ML estimates for known or invented materials (not simulated directly):

When Ba4SiAs4 in R-3m is calculated with ML-r2SCAN+rVV10, the r2SCAN-BTE orientationally averaged lattice thermal conductivity at room temperature in the isotopically pure limit is 1.40 W/(m K).